Calculated results with some random noise added

At the approximate HSE06 level, La on the Hf site paired with Nb at a Hf site in monoclinic HfO2 (P21/c) shows a binding energy when E_F lies at mid-gap of 0.31 eV.
At the approximate HSE06 level, the V_C-V_C pair in 4H-SiC shows a binding energy for v_C(+1) + v_C(+2) → v_C–v_C(+3) of -0.35 eV.
At the approximate HSE06 level, the C_O-Mg_Hf pair in HfZrO4 (Pc) (an ordered alloy) shows a stabilization energy of the pair in C_O(-2) + Mg_Hf(-2) → C_O–Mg_Hf(-4) of -1.21 eV.
According to approximate HSE06, Pt substituting for Si as a nearest neighbour of a single Se atom replacing Si in diamond cubic Si (Fd-3m) has a fixed-charge binding energy (q = +1) of 1.17 eV.
According to approximate HSE06, O on C's site next to interstitial C in diamond has a binding energy for O_C(0) + C_i(0) → O_C–C_i(0) of 9.69 eV.
At the approximate HSE06 level, the Si_Ga substitutional defect adjacent to an empty O lattice site in crystalline InGaZnO4, with Ga and Zn ordered in rows shows a binding energy (Fermi level at the valence band's top) of -0.03 eV.
According to approximate HSE06, the first-neighbour pair formed by substitutional Nb on the Zr site and the Ca-on-Zr substitution in monoclinic ZrO2 (P21/c) (remark: the host may rearrange around Ca_Zr–Nb_Zr(+1); the host may rearrange around Ca_Zr(0)) has a complex binding energy with E_F at the host's own trapped hole's level of 0.39 eV.
At the approximate HSE06 level, the nearest-neighbour configuration of the Ga-on-Al substitution and the F_O substitutional defect in theta-Al2O3 shows a binding energy (positive if they attract) (Fermi level at mid-gap) of 0.04 eV.
At the approximate HSE06 level, the Zn_Al-V_Al pair in wurtzite AlN (remark: Zn_Al–v_Al can rearrange into a lower defect; v_Al can rearrange into a lower defect) shows a fixed-charge binding energy (q = -2) of 0.24 eV.
According to approximate HSE06, a Sn_Ga substitution beside substitutional As on the N sublattice in wurtzite GaN has a binding energy (positive if they attract) (between neutral defects) of -0.1 eV.
According to approximate HSE06, C on N's site next to Si on N's site in β-Si3N4 (remark: the host may rearrange around C_N–Si_N(+2)) has a binding energy (positive if they attract) (C_N(+1) + Si_N(+1) → C_N–Si_N(+2)) of 1.05 eV.
At the approximate HSE06 level, C on B's site next to Si on B's site in BN (F-43m) shows an equilibrium binding energy at mid-gap of -0.63 eV.
At the approximate HSE06 level, a single C atom replacing Si adjacent to Ge occupying one Si site in α-quartz SiO2 shows a neutral complex dissociation energy of -0.1 eV.
According to approximate HSE06, the 1NN complex of Mg substituting for In with the V_O defect in c-In2O3 has a binding energy (positive if they attract) (Mg_In(0) + v_O(+2) → Mg_In–v_O(+2)) of 0.37 eV.
At the approximate HSE06 level, a nearest-neighbor pair of fluorine on the oxygen site and a F_O substitution in wurtzite ZnO (P63mc) shows a pair binding energy at total charge +2 of -0.9 eV.
According to approximate HSE06, the B_Si-N_O pair in orthorhombic Si2N2O has an energy released by the reaction B_Si(0) + N_O(0) → B_Si–N_O(0) of 0.64 eV.
At the approximate HSE06 level, the P_Ge-Sn_Ge complex in Ge-I shows a binding energy for E_F pinned at mid-gap of 0.04 eV.
At the approximate HSE06 level, a single O vacancy adjacent to Ta substituting for Sn in rutile SnO2 shows a complex binding energy with E_F at mid-gap of -0.81 eV.
At the approximate HSE06 level, the Be_In-S_P complex in zinc-blende InP (F-43m) shows a pair binding energy for a Fermi level at the valence band's top of 0.26 eV.
According to approximate HSE06, the La_Zr-P_Si complex in zircon, ZrSiO4 has a pair binding energy at total charge -2 of -0.04 eV.
At the approximate HSE06 level, Al on Ge's site next to Hf on Ge's site in α-quartz GeO2 (P3121) shows a binding energy of the complex formed via Al_Ge(-1) + Hf_Ge(0) → Al_Ge–Hf_Ge(-1) of -0.06 eV.